# Surrogate-model predictions for possibly hypothetical materials

Crystal & Symmetry & Case & Theory & Average electron effective mass [m₀] \\
\hline
Cr$_2$WO$_4$Cl$_4$ & I4$_1$/amd, no. 141 & - & ML-r2SCAN+U & 3.4 \\
SrYSeO$_6$ & C2, no. 5 & - & ML-r2SCAN+U & 8.0 \\
Ba4Sb2Te & Pbam & - & ML-r2SCAN+rVV10 & 0.47 \\
Y$_4$N$_2$Te$_3$ & Pnna, no. 52 & - & ML-r2SCAN+rVV10 & 1.09 \\
NaMgSnPS & P63mc & - & ML-r2SCAN+rVV10 & 0.39 \\
CaGa$_2$O$_4$ & Pnma, no. 62 & carriers: electrons & ML-HSE06 with spin-orbit coupling where it matters & 0.33 \\
Te4O11 & Cc & - & ML-r2SCAN+U & 0.76 \\
Ga7BN8 & Cm & - & ML-r²SCAN & 0.243 \\
Rb$_2$SeH$_6$ & Fm$\bar{3}$m, no. 225 & - & ML-r²SCAN & 0.64 \\
K(NH$_3$)$_2$Br & C2/c, no. 15 & - & ML-r2SCAN+rVV10 & 0.44 \\
C$_{14}$H$_{18}$F$_4$I$_2$P$_2$Ir$_2$ & P$\bar{1}$, no. 2 & - & ML-r2SCAN+rVV10 & 3.9 \\
Sr$_2$Sc$_2$O$_5$ & Cmcm, no. 63 & - & ML-r²SCAN & 1.00 \\
YPTeS$_3$ & P$\bar{1}$, no. 2 & - & ML-r²SCAN & 0.86 \\
K$_2$ZrMo$_3$O$_{12}$ & C2/c, no. 15 & - & ML-r²SCAN & 4.0 \\
PS & C2/m, no. 12 & - & ML-r2SCAN+rVV10 & 0.60 \\
Ni2ScNbO6 & P4/nmm & - & ML-r2SCAN+U & 1.30 \\
RuSi$_{64}$ & P4$_2$/ncm, no. 138 & - & ML-r²SCAN & 0.42 \\
Nd2Si2O7 & C2 & - & ML-r²SCAN & 0.68 \\
FeVSi2O6 & Pbca & - & ML-r2SCAN+U & 18.5 \\
Y$_2$OSe$_2$ & Cmc2$_1$, no. 36 & - & ML-r2SCAN+rVV10 & 0.70 \\
LaBi$_2$O$_4$F & P4/mmm, no. 123 & - & ML-r²SCAN & 0.31 \\
Ba$_{12}$Sc$_8$Mo$_3$WO$_{36}$ & P$\bar{3}$m1, no. 164 & - & ML-r²SCAN & 1.79 \\
Na$_2$BaO$_2$ & P$\bar{3}$m1, no. 164 & - & ML-r2SCAN+rVV10 & 0.50 \\
K3BrCl2 & Immm & - & ML-r2SCAN+rVV10 & 0.43 \\
Ag$_2$CdGeS$_4$ & Pc, no. 7 & carriers: electrons & ML-HSE06 with spin-orbit coupling where it matters, over all directions & 0.204 \\
Rb$_2$SnFH$_5$ & I4mm, no. 107 & - & ML-r2SCAN+rVV10 & 0.53 \\
Ti$_3$MnO$_8$ & P$\bar{4}$m2, no. 115 & - & ML-r²SCAN & 1.23 \\
CsCrSbO$_6$ & P4$_2$nm, no. 102 & - & ML-r2SCAN+U & 4.8 \\
C$_4$H$_{10}$Cl$_2$N$_6$O$_4$Zn & P2$_1$/c, no. 14 & - & ML-r2SCAN+rVV10 & 5.7 \\
Sc$_2$H$_2$ICl$_3$ & P3m1, no. 156 & - & ML-r2SCAN+rVV10 & 3.0 \\
Ba2RaF6 & P42/mnm & - & ML-r2SCAN+rVV10 & 0.55 \\
MgGaAlS4 & P1 & - & ML-r²SCAN & 0.43 \\